Rough figures, taken from calculations and perturbed at random

α-Al2O3 (space group R-3c), C on Al's site next to Ge on Al's site | approximate hybrid DFT (HSE06) | E_bind (energy cost of separating the pair) for neutral pair from neutral constituents 2.02 eV
diamond-cubic Ge (space group Fd-3m), In on Ge's site next to interstitial O | approximate hybrid DFT (HSE06) | E_bind (energy cost of separating the pair) for EF at the VBM -0.34 eV
monoclinic HfO2, (H_i + Sr_Hf) complex | approximate hybrid DFT (HSE06) (remark: the host may rearrange around Sr_Hf–H_i(+2); a lower state of Sr_Hf–H_i(+2) may be missing; the host may rearrange around Sr_Hf(+1)) | E_bind (energy cost of separating the pair) for Sr_Hf^{+1} + H_i^{+1} ⇌ (Sr_Hf–H_i)^{+2} 0.03 eV
diamond cubic Si (space group Fd-3m), S on Si's site next to Te on Si's site | approximate hybrid DFT (HSE06) | E_bind (energy cost of separating the pair) for S_Si^{0} + Te_Si^{0} ⇌ (S_Si–Te_Si)^{0} 1.43 eV
m-ZrO2, (Ga_Zr + Ga_Zr) complex | approximate hybrid DFT (HSE06) (remark: the host may rearrange around Ga_Zr(+2)) | E_bind (energy cost of separating the pair) for Fermi level at the host's own trapped hole's level 0.63 eV
periclase (MgO), (Na_Mg + N_O) complex | approximate hybrid DFT (HSE06) (remark: N_O–Na_Mg(+4) may not be converged; N_O(+4) may not be converged) | E_bind (energy cost of separating the pair) for N_O^{+4} + Na_Mg^{0} ⇌ (N_O–Na_Mg)^{+4} 2.17 eV